Estimates, from a fitted model

Columns: ML-estimated lattice contribution to the thermal conductivity [W/(m K)]; ML-estimated volume per atom [Å^3]; ML-estimated thermal conductivity [W m⁻¹ K⁻¹]; ML-estimated formation enthalpy [eV/at.]
Yb0.94Fe3.9Os0.1Sb12.07 = 1.21 22.2 1.46 -0.19
Ta0.81Ni0.03Co0.97Sb = 2.76 17.57 3.38 -0.30
La0.5Ce0.5Mg3Sb3 [R-3] = 2.03 29.1 1.95 -0.74
NbNiGe = 7.0 14.18 10.5 -0.52
PbS0.3Se0.7 = 1.47 27.9 1.40 -0.50
NiSb2S = 3.04 20.4 11.0 -0.32
Ta0.81Fe0.1Co0.9Sb = 2.44 17.37 2.90 -0.29
AgSbSn = 0.97 24.8 14.3 -0.03